Rough figures, taken from calculations and perturbed at random

{"compound": "monoclinic HfO2", "space_group": "P21/c", "system": "one F atom in place of a host O atom directly beside the V_O defect", "method": "approximate HSE06", "ε(0/-1) above the valence band maximum [eV]": 5.81}
{"compound": "α-Al2O3", "system": "one Y atom in place of a host Al atom directly beside Zr substituting for Al", "method": "approximate HSE06", "energy of the +1/0 transition above the valence band top [eV]": 6.65}
{"compound": "monoclinic ZrO2", "system": "one F atom in an interstitial position as a nearest neighbour of Ca at a site normally held by Zr", "method": "approximate HSE06", "remark": "Ca_Zr–F_i(-1) can rearrange into a lower defect; the host may rearrange around Ca_Zr–F_i(-1); Ca_Zr–F_i can rearrange into a lower defect", "location of ε(-1/-3) above the valence band edge [eV]": 1.44}
{"compound": "quartz (SiO2)", "space_group": "P3221", "system": "interstitial F next to interstitial F", "method": "approximate HSE06", "remark": "the host may rearrange around F_i–F_i(0)", "energy of the 0/-2 transition above the valence band top [eV]": 3.63}
{"compound": "4H-SiC", "system": "C atom occupying a Si site paired with F substituting for C", "method": "approximate HSE06", "thermodynamic +1/0 level above the valence band [eV]": 1.95}
{"compound": "Si-I", "system": "Zn substituting for Si next to a vacancy on the Si site", "method": "approximate HSE06", "-1/-2 level relative to the VBM [eV]": 1.59}
{"compound": "beta-Ga2O3", "space_group": "C2/m", "system": "one H atom in an interstitial position in the first coordination shell of the Zr_Ga substitutional defect", "method": "approximate HSE06", "transition level above valence band (+2/0) [eV]": 4.06}